Within ML-r²SCAN+rVV10, Ba₂AcYTe₅ in P1 is found to have a G-modulus of 19.2 GPa. Within ML-r²SCAN, La3SmB12 in Ibca is found to have a G-modulus of 115 GPa.